a-(SiO2)0.889(Al2O3)0.111 by an ML model of a learned potential → mass density 2.25 g/cm3
a-Ge19Sb12Te29S40 (at.%) by an ML model of a learned potential → mass density 4.14 g/cm3